Machine-learning estimates, not calculations

Formula	Functional	Remark	Work of separation per unit area [J/m²]
film of VTc (110) [Pm-3m] on YAlO3 (100) [Pnma]	ML-predicted r2SCAN+rVV10	this method failed a lab check: work of separation	2.19